| compound | symmetry | system | functional | remark | E(0/−) - E_VBM [eV] |
|---|---|---|---|---|---|
| BaGeTeO6 | No. 149 | point defect K_Ba | ML-r2SCAN with HSE06 band edges | further charges may be stable | 1.28 |
| trigonal K2GeF6 | - | point defect V_F | ML-DD-RSH-CAM | further charges may be stable | 9.34 |
| ZnNbO3F | No. 2 | point defect Ga_Nb | ML-HSE | further charges may be stable | 1.60 |
| GaIn2N3 | Cc | C on N's site | ML-HSE | further charges may be stable | 0.71 |